Values estimated by a neural network for materials that may not exist

With ML-r2SCAN, we obtain for the Gd–Ga antisite pair in rhombohedral GaGd₇O₁₂ (R3̄, rhombohedral) (charge: 0) an energy to exchange two nearby atoms of 0.74 eV.
With ML-r2SCAN, we obtain for the Sn–Sb antisite pair in monoclinic SnSb₂CO₈ (C2, monoclinic) (charge: 0) an energy to exchange two nearby atoms of 1.06 eV.
Calculations on V and Cr on each other's sites in V2Mo5Cr (Pbam) (charge: 0) with ML-r2SCAN yield an energy to exchange two nearby atoms of -0.09 eV.
With ML-r2SCAN, we obtain for the Ga–In antisite pair in cubic ordered In₀.₁₂₅Ga₀.₈₇₅As (F4̄3m, cubic) (charge: 0) an energy to exchange two nearby atoms of -0.23 eV.
With ML-r2SCAN, we obtain for the Zr–Ge antisite pair in hexagonal ZrGe₂ (P6₃/mmc, hexagonal) (charge: 0) an energy to exchange two nearby atoms of 3.28 eV.
Calculations on the Te–Co antisite pair in orthorhombic PbCoTe₂O₇ (Ama2, orthorhombic) (charge: 0) with ML-r2SCAN yield an energy to exchange two nearby atoms of 2.55 eV.
Calculations on Bi and B on each other's sites in BiB3S6 (R3m) (charge: 0) with ML-r²SCAN+rVV10 yield an energy to exchange two nearby atoms of 2.49 eV.
Calculations on the Al–Ge antisite pair in cubic Fe₂AlGe (Fm3̄m, cubic) (charge: 0) with ML-r2SCAN yield an energy to exchange two nearby atoms of -0.15 eV.
With ML-r2SCAN, we obtain for the Li–As antisite pair in monoclinic LiAsO₃ (C2/c, monoclinic) (charge: 0) an energy to exchange two nearby atoms of 3.51 eV.
Calculations on the W–Ta antisite pair in monoclinic Ta₂WTe₆ (C2/m, monoclinic) (charge: 0) with ML-r2SCAN yield an energy to exchange two nearby atoms of 0.35 eV.
With ML-r2SCAN, we obtain for the Ge–Co antisite pair in orthorhombic Co₆Ge₂B (Amm2, orthorhombic) (charge: 0) an energy to exchange two nearby atoms of 1.73 eV.
Calculations on the Si–Mn antisite pair in tetragonal Mn₅SiB₂ (I4/mcm, tetragonal) (charge: 0) with ML-r2SCAN yield an energy to exchange two nearby atoms of 2.40 eV.
With ML-r2SCAN, we obtain for Ca and Mg on each other's sites in CaMgPtSi2 (C2/m) (charge: 0) an energy to exchange two nearby atoms of 0.94 eV.
Calculations on the Sn–Bi antisite pair in triclinic Bi₂SnO₆ (P1̄, triclinic) (charge: 0) with ML-r2SCAN yield an energy to exchange two nearby atoms of 1.54 eV.
Calculations on Sc and W on each other's sites in YScWN4 (Pnma) (charge: 0) with ML-r2SCAN yield an energy to exchange two nearby atoms of 3.20 eV.
Calculations on the Bi–Sr antisite pair in rhombohedral Sr₇Bi₆O₂₁ (R3̄, rhombohedral) (charge: 0) with ML-r2SCAN yield an energy to exchange two nearby atoms of 1.12 eV.
Calculations on the Mg–Pt antisite pair in hexagonal Mg₃Zr₂₀Ge₁₃B₆Pt₉ (P6₄22, hexagonal) (charge: 0) with ML-r2SCAN yield an energy to exchange two nearby atoms of 1.42 eV.
With ML-r2SCAN, we obtain for the Mo–Mg antisite pair in monoclinic MgMoO₄ (P2/c, monoclinic) (charge: 0) an energy to exchange two nearby atoms of 3.50 eV.
Calculations on the Ca–Sn antisite pair in hexagonal CaInSn (P6₃/mmc, hexagonal) (charge: 0) with ML-r2SCAN yield an energy to exchange two nearby atoms of 2.25 eV.
With ML-r2SCAN, we obtain for the Tm–Pu antisite pair in tetragonal Tm₃Pu₅O₁₅ (P4/mbm, tetragonal) (charge: 0) an energy to exchange two nearby atoms of 0.76 eV.
With ML-r2SCAN, we obtain for the Zn–N antisite pair in rhombohedral Zn₂N (R3̄m, rhombohedral) (charge: 0) an energy to exchange two nearby atoms of 3.24 eV.
With ML-r2SCAN, we obtain for Fe and Gd on each other's sites in Hf2Gd3Fe (R-3m) (charge: 0) an energy to exchange two nearby atoms of 2.42 eV.
With ML-r2SCAN, we obtain for Sb and Mg on each other's sites in Mg3Sb4O6H6 (I-43m) (charge: 0) an energy to exchange two nearby atoms of 3.10 eV.
With ML-r2SCAN, we obtain for the Pd–Zn antisite pair in tetragonal Mo₂Pd₉Zn (P4/mmm, tetragonal) (charge: 0) an energy to exchange two nearby atoms of 0.18 eV.